Rough figures, taken from calculations and perturbed at random.

Estimated segregation energy from bulk GaAs for O replacing As at the interface between In₀.₂₅Ga₀.₇₅As and the GaAs(001) substrate (1.56×10¹⁴/cm²) (approximate HSE): -0.3 eV.
The predicted segregation energy from bulk GaN for the copper interstitial at the interface between AlN and the GaN(0001) substrate (2.85×10¹⁴/cm²), using approximate HSE, is about 0.18 eV.
For an interfacial Bi_Ge or Bi_Si defect in the Si₀.₅Ge₀.₅/Si(111) heterostructure (1.95×10¹⁴/cm²) (remark: the alloy is an ordered stand-in), the segregation energy from bulk Si₀.₅Ge₀.₅ at the approximate HSE level of theory is -0.11 eV.
Within approximate r²SCAN, the segregation energy from bulk In₀.₅Al₀.₅P for an interfacial Zn impurity occupying the Al, Ga or In site in the In₀.₅Al₀.₅P-on-In₀.₅Ga₀.₅P(001) heterostructure (1.55×10¹⁴/cm²) comes to about -0.2 eV.
